# Neural-network predictions for possibly hypothetical materials

| Compound | Space group | Case | Theory | Remark | Result |
|---|---|---|---|---|---|
| Ta3V3C | P4/mmm | (001) surface | ML-PBEsol | - | work function 4.00 eV |
| C3H10NO3P | P21, #4 | - | ML-r²SCAN+rVV10 | without LO-TO splitting | maximum zone-center phonon frequency (no LO-TO splitting) 3392 1/cm |
| Cl in the Al matrix (T = 700 K) | - | - | ML-r2SCAN | - | free energy of solute segregation to grain boundaries -1.40 eV |
| Co1 Na1 O4 Pt1 | Imma, #74 | temperature: 300 | ML-r2SCAN | - | r2SCAN-BTE orientationally averaged lattice thermal conductivity at 300 K in the isotopically pure limit 29.4 W/m-K |